# Values estimated by a neural network for materials that may not exist

orthorhombic La$_{5}$Zr$_{3}$Ta$_{3}$O$_{21}$ (Cmcm, #63) | ML-r2SCAN shifted to the HSE06 gap | Abbe coefficient: 35.2
rhombohedral Sb$_{2}$PuO$_{7}$ (R$\bar{3}$m, #166) | ML-r2SCAN shifted to the HSE06 gap | Abbe coefficient: 23.4